Estimates for ideal, clean interfaces

crystal & theory & remark & work of separation W_sep [J m-2] \\
\hline
TiSi2(010) [Fddd] grown on cubic TiRu(100) & ML-predicted r2SCAN+rVV10 & - & 4.5 \\
cubic LaSb(100) grown on rock-salt LaBi(100) & ML-predicted r2SCAN+rVV10 & - & 1.3 \\
cubic ZrRh3(100) grown on monoclinic Ni3Sn4(001) & ML-predicted r2SCAN+rVV10 & - & 4.3 \\
orthorhombic GeSe(100) grown on rhombohedral Bi4Te3(10-14) & ML-predicted r2SCAN+rVV10 & - & 0.4 \\
Sn(100) in contact with C-terminated Ti3AlC(111) & ML-predicted r2SCAN+rVV10 & this method has passed no lab check, and failed one on pairs that react & 2.1 \\
cubic FeNi3(111) grown on tetragonal AlInAs2(100) [zincblende (110)] & ML-predicted r2SCAN+rVV10 & this method failed a lab check: work of separation & 2.2 \\
cubic LaNi2(111) grown on cubic HoTl(111) & ML-predicted r2SCAN+rVV10 & - & 2.6 \\
orthorhombic Co2Si(100) grown on tetragonal TaO2(110) & ML-predicted r2SCAN+rVV10 & - & 2.4 \\
monoclinic LuNbO4(010) grown on orthorhombic Ca3VN3(100) & ML-predicted r2SCAN+rVV10 & - & 1 \\
tetragonal La2O2Te(102) grown on orthorhombic ZnSb(100) & ML-predicted r2SCAN+rVV10 & - & 0.4 \\
trigonal BeF2(01-11) grown on tetragonal CuInSe2(110) & ML-predicted r2SCAN+rVV10 & - & 0.5 \\
marcasite-type NiSb2(010) grown on tetragonal CuInS2(103) & ML-predicted r2SCAN+rVV10 & this method failed a lab check: work of separation & 1 \\